# ML estimates

crystal	symmetry	theory	result
In2Nb2GeO10	No. 2	ML-r²SCAN	slope of Eg versus pressure 24 meV/GPa
TaGe3Te9Pt	No. 82	ML-r2SCAN+rVV10	N(EF) 0.332 per eV per atom
C5Si6	No. 65	ML-r²SCAN	transverse elastic wave velocity vt 6.56 km s⁻¹
MnLi8O6	No. 148	ML-r2SCAN + spin-orbit coupling	linear spin-splitting coefficient of the conduction band 0.0000 eV Å